Crystal & Symmetry & Case & Theory & Remark & Result \\
\hline
CsBF4 & Pnma & - & ML-r2SCAN meta-GGA & - & high-frequency dielectric constant ε_∞ (r2SCAN) 1.9 \\
Pm-3m RbGeI3(110) on Cmc21 Sr2Nb2O7(010) & - & - & ML-r²SCAN+rVV10 with HSE06 band edges & - & valence band offset (RbGeI₃ relative to Sr₂Nb₂O₇) 2.8 eV \\
Sr4SnSe2S3 & R-3m & - & ML-r²SCAN+rVV10 & - & effective mass of a hole (m*_h) 1.1 mₑ \\
Ba₂Mg₁₅Zn₂(001) slab & C2/m, #12 & - & ML-r²SCAN+rVV10 & - & γ_surf 0.8 J/m2 \\
MgGa₂Pt₄Au & P4/mmm, #123 & - & ML-r2SCAN meta-GGA & - & bulk modulus K 184 GPa \\
Sr2SnO4 & Pbam & - & ML-r²SCAN+rVV10 & - & shear elastic modulus 60 GPa \\
BaSnS₃/YAl₀.₅Sc₀.₅O₃ heterostructure, pseudomorphic on LaScO₃(001) & - & - & an ML model of a dielectric-dependent hybrid + SOC & this method failed a lab check & conduction band offset (YAl₀.₅Sc₀.₅O₃ relative to BaSnS₃) 3.4 eV \\
GeSe₂ & P2₁/c, #14 & Al_Ge center & ML-r²SCAN+rVV10 with HSE06 band edges & further charges may be stable & trap level E_t − E_v (0/-) 0.6 eV \\
W & - & dilute solid solution of calcium & ML-r2SCAN meta-GGA & - & dissolution energy from the elemental solute 3.9 eV \\
glassy Si₀.₅₃La₀.₄₂Y₀.₀₅O₁.₁₃₅N₀.₄₂ & - & - & ML-r2SCAN meta-GGA & a learned potential made the glass & formation energy -2.8 eV/atom \\
ZnFeO₃ & Pnma, #62 & interchange of one Zn atom and one Fe atom, charge: 0 & ML-r²SCAN+U & - & E_f (close antisite pair) 0.7 eV \\
TlP₃O₉ & Cc, #9 & - & ML-HSE06 hybrid DFT & - & ε_∞ 2.7 \\
Zr2TeS3 & C2/m & (100) surface, from the bulk band edges & ML-r²SCAN+rVV10 & - & ionisation energy 5.6 eV \\
Ca₂HfTiSi₂O₁₀ & Fddd, #70 & Na_Ca center & ML-r²SCAN with HSE06 band edges & further charges may be stable & trap level E_t − E_v (0/-) 1.3 eV \\
NaSiAsTe & P63mc & - & ML-r2SCAN meta-GGA & - & shear elastic modulus 13 GPa \\
BaTa₂O₆ & P2₁/c, #14 & Znᵢ center & ML-DD-RSH-CAM & further charges may be stable & trap level E_t − E_v (+/0) 5.5 eV \\